Estimates for ideal, clean interfaces

formula	method	remark	W_sep [J m-2]
film of I-4 ZnAl2Te4(100) on F-43m InP(100)	ML-predicted r²SCAN+rVV10	-	1.31
film of P2_13 CoSi(100) on Fm-3m Al(100)	ML-predicted r²SCAN+rVV10	-	2.78
film of I4_1md NbAs(001) on Cmc2_1 K2Se3(010)	ML-predicted r²SCAN+rVV10	this method failed a lab check: work of separation	3.02
film of Pnma IrSi(101) on Fm-3m Cu(100)	ML-predicted r²SCAN+rVV10	-	3.24
Pnma HfSi(210) on P4/mmm NbIr(110)	ML-predicted r²SCAN+rVV10	-	4.15
film of F-43m ScPdSb(100) on Fm-3m CaS(100)	ML-predicted r²SCAN+rVV10	-	0.73
P-3m1 Ho2O2Se(0001) on P4/nmm BiOBr(001)	ML-predicted r²SCAN+rVV10	-	0.31
film of Cmcm CaSO4(010) on Fm-3m Rb2TeCl6(100)	ML-predicted r²SCAN+rVV10	-	0.35